# Approximate values from a learned model (not calculations)

Compound & Space group & System & Functional & Remark & Result \\
\hline
Si0.44Al0.35La0.16B0.05O0.772N0.632 glass & - & - & ML-r²SCAN+rVV10 & a learned potential made the glass & density 3.6 g cm⁻³ \\
CaAl2SiN4 & I-42m & (100) surface & ML-DFT (r2SCAN) & - & ionization energy 4.7 eV \\
H3P11 & Cm, #8 & (22-1) surface, from the bulk band edges & ML-hybrid DFT (HSE06) & - & ionization energy 5.5 eV \\
GePN3 & P21 & - & ML-hybrid DFT (HSE06) & - & estimated E_g 5.2 eV \\
NV2Zr & P4/nmm, #129 & (101) surface & ML-DFT (r2SCAN) & - & work function φ 3.5 eV \\
NdSiTl & R32, #155 & - & ML-DFT (r2SCAN) & - & ΔH_f -0.5 eV atom⁻¹ \\
Mg2UZn3P14O43 & P21/c & - & ML-DFT (r2SCAN) & - & static ε_r 6.3 \\
Y3Si5/3C-SiC(100) contact & - & - & ML-r²SCAN with HSE06 band edges & this method failed a lab check & electron barrier height 0.2 eV \\